## tetragonal Sr2HfO4 (No. 138), Ga_Hf center
ML-r2SCAN, against HSE06's band edges results
distance of the deepest charge transition level from the closer band edge: 1.19 eV

## monoclinic LiTa3O8 (No. 14), Re_Ta center
ML-r2SCAN, against HSE06's band edges results
distance of the deepest charge transition level from the closer band edge: 2.52 eV

## tetragonal Bi3O4I (No. 123), Fe_Bi center
ML-r2SCAN+rVV10, against HSE06's band edges results
distance of the deepest charge transition level from the closer band edge: 0.69 eV

## monoclinic Lu2O2(O2) (No. 12), Au_i center
ML-r2SCAN, against HSE06's band edges results
distance of the deepest charge transition level from the closer band edge: 2.27 eV